Machine-learning estimates, not calculations

Task: estimate the ML-predicted HSE06 result for the Be_Hf-Zr_Si pair in zircon-type HfSiO4 (remark: shallow levels aren't counted).
Answer: transition level above valence band (+1/0) 0.64 eV

Q: What does ML-predicted r2SCAN give for substitutional In on the Au sublattice diffusing with a Au vacancy in fcc Au?
A: The migration barrier is 1.1 eV.

Q: What does ML-predicted HSE06 give for Al on Sn's site next to Ge on Sn's site in rutile SnO2?
A: The energy lowering upon pairing, Al_Sn(0) + Ge_Sn(+1) → Al_Sn–Ge_Sn(+1) is 0.32 eV.

Q: What does ML-predicted HSE06 give for a vacant Si site next to interstitial Ni in Si-I (remark: shallow levels aren't counted)?
A: The ε(+1/0) referenced to the valence band edge is 0.11 eV.

Q: What does estimated HSE06 give for a complex of Zr on the Mg sublattice and a single P atom replacing O at nearest-neighbour separation in rock-salt MgO (remark: shallow levels aren't counted)?
A: The transition level above valence band (+1/0) is 5.35 eV.

Task: estimate the estimated HSE06 result for Re substituting for Ga beside C on the As site in ZB GaAs (remark: shallow levels aren't counted).
Answer: depth of the 0/-1 level below the CBM 0.35 eV

Q: What does surrogate HSE06 give for an extra, interstitial Cu atom beside a P_C substitution in 4H-SiC?
A: The pair binding energy at total charge 0 is 0.77 eV.

Task: estimate the ML-predicted r2SCAN result for diffusing Pt interstitials in charge state +2 in YF3 (orthorhombic).
Answer: migration barrier 1.98 eV

Task: estimate the ML-HSE06 result for the nearest-neighbour configuration of W occupying one Hf site and Te on the O sublattice in monoclinic HfO2 (remark: shallow levels aren't counted).
Answer: -2/-3 level, VBM-referenced 5.35 eV

Q: What does estimated HSE06 give for Cu on W's site next to Sr on W's site in 2H-WSe2 (P63/mmc)?
A: The binding energy evaluated at the conduction band's bottom is -0.75 eV.

Q: What does ML-predicted HSE06 give for a copper atom at an interstitial site beside germanium replacing a silicon atom in α-quartz SiO2 (P3221) (remark: shallow levels aren't counted)?
A: The +2/+1 transition level relative to the CBM (downward) is 6.46 eV.

Q: What does ML-predicted HSE06 give for the Sc_B-Si_B pair in BN (F-43m) (remark: shallow levels aren't counted)?
A: The +1/-1 thermodynamic level (from VBM) is 5.24 eV.

Task: estimate the ML-HSE06 result for the Sb_Si substitutional defect immediately neighbouring the In_Ge substitutional defect in SiGe, ordered as zinc blende (the real alloy is random).
Answer: neutral binding energy 1.6 eV

Task: estimate the surrogate r2SCAN result for Au(i) in the -1 charge state in cuprite Cu2O.
Answer: long-range migration barrier 0.34 eV

Q: What does ML-estimated HSE06 give for In on Y's site next to N on O's site in bixbyite Y2O3?
A: The complex binding energy, In_Y(0) + N_O(+4) → In_Y–N_O(+4) is 0.72 eV.

Q: What does estimated r2SCAN give for C migration by the interstitial mechanism in Al2O3 (C2/m) (θ-phase, charge +4)?
A: The energy barrier for diffusion (excluding formation) is 1.71 eV.

Q: What does surrogate HSE06 give for Bi on interstitial sites [+1] in AlN (P63mc) (wurtzite)?
A: The migration barrier is 1.32 eV.

Task: estimate the ML-HSE06 result for a single Sc atom replacing Ti and one Nb atom in place of a host Ti atom on neighbouring sites in anatase TiO2 (remark: shallow levels aren't counted).
Answer: E(+1/0) − E_VBM 0.75 eV

Task: estimate the ML-HSE06 result for the interstitial Pd atom [+2] in CdTe (F-43m) (zinc-blende).
Answer: migration barrier 0.71 eV

Q: What does ML-predicted HSE06 give for a Cu interstitial beside Sr substituting for Ge in hexagonal GeO2?
A: The charge-conserving binding energy for Sr_Ge(-2) + Cu_i(+1) → Sr_Ge–Cu_i(-1) is 2.2 eV.

Task: estimate the estimated HSE06 result for Nb on La's site next to Si on Al's site in rhombohedral LaAlO3 (remark: shallow levels aren't counted).
Answer: 0/-1 thermodynamic level (from VBM) 5.29 eV

Q: What does surrogate HSE06 give for a complex of chlorine in place of one carbon atom and an O_C substitution in cubic diamond (C) (remark: shallow levels aren't counted)?
A: The +1/0 thermodynamic level below the CBM is 1.74 eV.

Q: What does ML-predicted HSE06 give for a nearest-neighbor pair of a Li_i interstitial and silicon on the oxygen site in wurtzite ZnO?
A: The complex binding energy, Si_O(+2) + Li_i(+1) → Si_O–Li_i(+3) is -0.36 eV.

Q: What does ML-HSE06 give for the C interstitial next to As at a site normally held by Ge in germanium?
A: The binding energy (positive if they attract) (As_Ge(+1) + C_i(-1) + e⁻ → As_Ge–C_i(-1)) is 0.76 eV.

Task: estimate the estimated HSE06 result for Re on interstitial sites with charge 0 in BeO (wurtzite).
Answer: migration barrier 1.69 eV

Q: What does ML-predicted HSE06 give for O occupying one Zr site directly beside Ti at a site normally held by Zr in m-ZrO2 (remark: shallow levels aren't counted)?
A: The transition level below conduction band (+3/+2) is 4.95 eV.

Q: What does ML-estimated HSE06 give for Na substituting for Ga paired with a vacant O site in β-Ga2O3 (C2/m) (remark: shallow levels aren't counted)?
A: The transition level above valence band (+2/+1) is 0.5 eV.

Task: estimate the surrogate HSE06 result for Mg on Sc's site next to a vacancy of Sc in cubic Sc2O3.
Answer: binding energy associated with Mg_Sc(-1) + v_Sc(0) → Mg_Sc–v_Sc(-1) 0.29 eV

Q: What does surrogate HSE06 give for a complex of an yttrium atom occupying a zinc site and a lithium interstitial in zinc-blende ZnS (remark: shallow levels aren't counted)?
A: The E(+2/0) − E_VBM is 2.56 eV.

Task: estimate the estimated HSE06 result for Sr on the W sublattice as a nearest neighbour of the Ga-on-W substitution in 2H-WS2 (P63/mmc) (remark: shallow levels aren't counted).
Answer: thermodynamic 0/-1 level above the valence band 0.33 eV

Task: estimate the estimated HSE06 result for interstitial Cr next to interstitial O in crystalline InGaZnO4, with Ga and Zn ordered in rows.
Answer: energy released by the reaction Cr_i(+1) + O_i(0) → Cr_i–O_i(+1) 1.22 eV

Task: estimate the ML-HSE06 result for B in place of one Ga atom paired with Si in place of one Ga atom in CuAu-I ordered InGaAs2 (P-4m2) (an ordered alloy).
Answer: equilibrium binding energy at mid-gap -0.05 eV